At the ML-r²SCAN+rVV10 with HSE06 band edges level, a film of TiN (001) on ScN (001) (rock salt structure) shows a ΦBn of -0.39 eV.
At the ML-HSE06+SOC level, ZnO/In0.375Al0.625N on ZnO(10−10) (remark: this method failed a lab check) shows a valence band step from In0.375Al0.625N to ZnO of 0.07 eV.
According to ML-DFT (r2SCAN), monoclinic RbKNaH3 [P2_1/m] has an effective hole mass of 3.6 m_0.
According to an ML model of a dielectric-dependent hybrid+SOC, β-AlIn0.5Ga0.5O3/β-Al0.75In0.5Ga0.75O3 on β-Al0.5Ga1.5O3(001) (remark: this method failed a lab check) has a conduction band step from β-AlIn0.5Ga0.5O3 to β-Al0.75In0.5Ga0.75O3 of -0.08 eV.
According to ML-DFT (r2SCAN), orthorhombic Gd2Mg2O5 [Pnma] has a static k value of 15.3.
According to ML-r²SCAN+rVV10, the dilute limit of Ge doping in rhombohedral Sb [R-3m] has a heat of solution ΔH_sol from the pure element of 0.27 eV.
At the ML-r²SCAN+rVV10 level, R-3m Ge4As2Te7 (0001)/P-4m2 CdZnTe2 (001) [zincblende (100)], coincidence cell 2 (remark: this method failed a lab check) shows an interface separation energy of 0.31 J/m2.
At the ML-r²SCAN with HSE06 band edges level, the InGaAs2 (110)–LaCu2 interface (remark: this method failed a lab check) shows a ΦBn of -0.17 eV.
At the ML-DFT (r2SCAN) level, amorphous Si59Al33N8 oxide (remark: a learned potential made the glass) shows a static relative permittivity εr of 4.95.
At the ML-DFT (r2SCAN) level, rhombohedral Sc4PdHfGa2 [R-3m] shows an elastic shear modulus of 43.1 GPa.
At the ML-r²SCAN+rVV10 level, the (20-3) surface of monoclinic CsTlSnSe2 [C2/m] shows a surface formation energy of 0.24 J/m2.
According to ML-DFT (r2SCAN), amorphous Si62Ta33Ni5 (remark: a learned potential made the glass; the modulus is about 15% above a fully relaxed glass's) has a Young's modulus of 169 GPa.
At the ML-DFT (r2SCAN) level, the (33-1) surface of monoclinic Ga2TeS2 [Cc] (from the bulk band edges) shows an ionization potential (IP) of 5.90 eV.
At the ML-r²SCAN+rVV10 with HSE06 band edges level, the R-3m Sb2Te2Se (0001)/I4/mmm La2O2Te (103) heterointerface shows a valence band step from La2O2Te to Sb2Te2Se of -0.13 eV.
At the ML-r²SCAN+rVV10 level, amorphous 67.6Al2O3–12.6Sc2O3–19.8HfO2 (mol%) (remark: a learned potential made the glass) shows a Young's modulus of 152 GPa.
At the ML-DD-RSH-CAM level, F_O in laurionite-type Ba(OH)I (remark: further charges may be stable) shows a donor level (0/+1) above Ev of 4.03 eV.
According to ML-r²SCAN+rVV10, the (001) surface of orthorhombic Cd3Te2Cl2 [Amm2] (from the bulk band edges) has an ionization potential (IP) of 6.29 eV.
At the ML-DFT (r2SCAN) level, orthorhombic Y2ThGe2Te [Pmmn] (remark: without LO-TO splitting) shows a top zone-centre optical mode of 196 cm-1.
At the ML-DFT (r2SCAN) level, ErFe63MoC9 [P21] shows an electrical resistivity at 300 K of 76 uOhm cm.
According to ML-r²SCAN+rVV10 with HSE06 band edges, Cu_i in hexagonal ordered W0.5Mo0.5S2 [P-6m2] (in the growth that favours it most) (remark: further charges may be stable) has a formation energy with the Fermi level at midgap of 1.72 eV.
At the ML-r²SCAN+rVV10 with HSE06 band edges level, F-43m AgI(110) on P-43m Cu3NbSe4(110) shows a valence band step from Cu3NbSe4 to AgI of -0.35 eV.
According to ML-DFT (r2SCAN), amorphous 48.9ZrO2–28.3MgO–8.7Ta2O5–14.1SiO2 (mol%) (remark: a learned potential made the glass) has a static relative permittivity εr of 16.9.
At the ML-r²SCAN+rVV10 level, P-3m1 Cs2PtC2 (10-10)/P4/nmm AgLaOS (001), coincidence cell 3 (remark: this method failed a lab check) shows an interface separation energy of 0.80 J/m2.
According to ML-r²SCAN with HSE06 band edges, Mn_Li in orthorhombic Li2MnSe2 [Immm] (remark: further charges may be stable) has a donor level (0/+1) above Ev of 2.37 eV.